compound	space group	case	method	remark	result
GaZnAgS₃(010) surface	Cc	from the bulk band edges	ML-r2SCAN	-	ionisation energy 5.9 eV
SnSr₂S₃	P3̄m1	-	ML-r2SCAN+rVV10	-	effective mass of electrons 0.4 m_0
BeHg₄Se₅	I4̄	substitutional lithium impurity at the mercury site, in the growth that favours it most	ML-r2SCAN+rVV10 with HSE06 band edges	further charges may be stable	defect formation energy with E_F halfway between the VBM and CBM 0.3 eV
OsZnGe(112̄1) surface	P6̄2m	-	an ML model of the study of adsorption in HSE06 (starting from r2SCAN's structures)	-	DFT-HSE06 adsorption energy of atomic hydrogen -0.9 eV